A fitted model's guesses for possibly hypothetical materials.

ML-r2SCAN with HSE06 band edges run on Ti2Ga/AlGaSb2(110) stack (remark: this method failed a lab check) finished: electron barrier = 0.36 eV
ML-r2SCAN with HSE06 band edges run on YRh5 on ZnTe(001) (remark: this method failed a lab check) finished: electron barrier = 1.07 eV
ML-r2SCAN with HSE06 band edges run on HfNi2Ga on Ga2AsP(110) (remark: this method failed a lab check) finished: electron barrier = 0.98 eV
ML-r2SCAN with HSE06 band edges run on FeGe/ZnO(0001) stack (remark: this method failed a lab check) finished: electron barrier = 0.13 eV
ML-r2SCAN with HSE06 band edges run on Re/GaN(10-10) stack (remark: this method failed a lab check) finished: electron barrier = 1.01 eV
ML-r2SCAN with HSE06 band edges run on Ni2Ga3/ZnO(10-10) stack (remark: this method failed a lab check) finished: electron barrier = 0.02 eV
ML-r2SCAN with HSE06 band edges run on TiRe/AlGaN2(10-10) stack (remark: this method failed a lab check) finished: electron barrier = 1.46 eV
ML-r2SCAN with HSE06 band edges run on ZrCr2/SiGe(100) stack (remark: this method failed a lab check) finished: electron barrier = 0.52 eV
ML-r2SCAN with HSE06 band edges run on V3Sb/AlSb(001) stack (remark: this method failed a lab check) finished: electron barrier = 1.07 eV
ML-r2SCAN with HSE06 band edges run on CuAl/Ga2AsSb(001) stack (remark: this method failed a lab check) finished: electron barrier = 0.06 eV
ML-r2SCAN with HSE06 band edges run on CaSi2 on AlGaN2(10-10) (remark: this method failed a lab check) finished: electron barrier = 1.51 eV
ML-r2SCAN with HSE06 band edges run on MgAg on AlSb(110) (remark: this method failed a lab check) finished: electron barrier = 0.92 eV